A fitted model's guesses for possibly hypothetical materials (not calculations):

According to ML-r²SCAN, Co$_3$SnB [Pm-3m] has a shear modulus μ of 96 GPa. According to ML-r²SCAN+rVV10, CdLa$_2$SiN$_4$ [Pc] has a shear modulus μ of 48.7 GPa. According to ML-r²SCAN+U, LaCo5O2F11 [P1] has a shear modulus μ of 33.3 GPa. At the ML-r²SCAN+rVV10 level, Fe$_5$P$_3$S$_3$ [Pmm2] shows a shear modulus μ of 64 GPa.